These calculated values have been blurred a little, so none is exact

| formula | symmetry | case | functional | remark | result |
|---|---|---|---|---|---|
| alpha-GaN | - | sulfur–manganese complex (S$_{N}$–Mn$_{Ga}$) | approximate HSE06 | - | binding energy E$_{b}$ (n-type limit, E$_{F}$ = E$_{c}$, positive if bound) 0.58 eV |
| zinc blende SZn | - | vacancy-mediated beryllium diffusion on the zinc sublattice, 2- charge state | approximate r2SCAN | - | 3D migration energy barrier E$_{m}$ 1.42 eV |
| zinc blende SeZn | - | interstitial molybdenum (Mo$_{i}$) diffusion, 3+ charge state, unpaired electrons: 3 | approximate r2SCAN | - | 3D migration energy barrier E$_{m}$ 1.18 eV |
| 4H-CSi | - | silicon–carbon divacancy (V$_{Si}$–V$_{C}$) | approximate HSE06 | v_Si can rearrange into a lower defect | binding energy E$_{b}$ (neutral pair from neutral constituents, positive if bound) 4.15 eV |
| c-In$_{2}$O$_{3}$ | - | germanium–fluorine complex (Ge$_{In}$–F$_{O}$) | approximate HSE06 | - | binding energy E$_{b}$ (F$_{O}^{1+}$ + Ge$_{In}^{1+}$ -> (F$_{O}$–Ge$_{In}$)$^{2+}$, positive if bound) -0.17 eV |
| monoclinic HfO$_{2}$ | - | sulfur–indium complex (S$_{O}$–In$_{Hf}$) | approximate HSE06 | In_Hf–S_O(+7) may not be converged; the host may rearrange around In_Hf(+1); the host may rearrange around S_O(+6); S_O(+6) may not be converged; a level of In_Hf–S_O may be missing | binding energy E$_{b}$ (In$_{Hf}^{1+}$ + S$_{O}^{6+}$ -> (In$_{Hf}$–S$_{O}$)$^{7+}$, positive if bound) 1.39 eV |
| corundum (Al$_{2}$O$_{3}$) | - | nitrogen–hafnium complex (N$_{O}$–Hf$_{Al}$) | approximate HSE06 | - | (0/1−) charge transition level above the VBM 7.12 eV |
| HfO$_{4}$Zr | Pc, no. 7 | tungsten–strontium complex (W$_{Hf}$–Sr$_{Hf}$), ordered alloy phase | approximate HSE06 | some electrons of Sr_Hf–W_Hf(-5) may be the host's own; Sr_Hf–W_Hf(-5) may not be converged; some electrons of W_Hf(-3) may be the host's own | binding energy E$_{b}$ (Sr$_{Hf}^{2-}$ + W$_{Hf}^{3-}$ -> (Sr$_{Hf}$–W$_{Hf}$)$^{5-}$, positive if bound) -0.62 eV |
| MgO | Fm-3m | vacancy of O next to a vacancy of O | approximate HSE06 | - | binding energy E$_{b}$ (V$_{O}^{0}$ + V$_{O}^{1+}$ -> (V$_{O}$–V$_{O}$)$^{1+}$, positive if bound) 0.56 eV |
| rutile GeO$_{2}$ | - | vacancy-mediated strontium diffusion on the germanium sublattice, 6- charge state | approximate HSE06 | The guest and the vacancy have formal charges of one sign, so they may repel, and be kept together only by the definition | energy barrier for migration along [1 1 0] 2.59 eV |
| diamond-cubic C | - | interstitial fluorine (F$_{i}$) diffusion, 1- charge state | approximate r2SCAN | r2SCAN's barrier changed by -0.70 eV from the smaller supercell to the larger, so it may not be converged in the cell's size; At the highest saddle the closed shell isn't the lowest electronic state | 3D migration energy barrier E$_{m}$ 0.89 eV |
| diamond cubic Si | Fd-3m | interstitial F next to interstitial H | approximate HSE06 | - | binding energy E$_{b}$ (neutral pair from neutral constituents, positive if bound) 1.67 eV |
| alpha-quartz O$_{2}$Si | P3$_{2}$21, no. 154 | tin–aluminum complex (Sn$_{Si}$–Al$_{Si}$) | approximate HSE06 | - | binding energy E$_{b}$ (Al$_{Si}^{0}$ + Sn$_{Si}^{0}$ -> (Al$_{Si}$–Sn$_{Si}$)$^{0}$, positive if bound) 0.24 eV |
| GaInO$_{4}$Zn | P2/m, no. 10 | silicon–nitrogen complex (Si$_{Ga}$–N$_{O}$), ordered alloy phase | approximate HSE06 | the host may rearrange around N_O(+2) | binding energy E$_{b}$ (N$_{O}^{2+}$ + Si$_{Ga}^{1+}$ -> (N$_{O}$–Si$_{Ga}$)$^{3+}$, positive if bound) -0.77 eV |
| zinc blende GaP | - | interstitial argon (Ar$_{i}$) diffusion, neutral charge state | approximate r2SCAN | - | 3D migration energy barrier E$_{m}$ 0.76 eV |
| sphalerite TeZn | - | interstitial hydrogen (H$_{i}$) | approximate HSE06 | - | (1+/1−) charge transition level above the VBM 0.46 eV |